Neural-network predictions for known or invented materials (not simulated directly):

Q: What does ML-r²SCAN give for Mg₁₁Sn₂P₁₀ (magnesium tin phosphide) in P2/m, No. 10 (at 300 K)?
A: The lattice contribution to thermal conductivity in the isotopically pure limit is 1.57 W/m-K.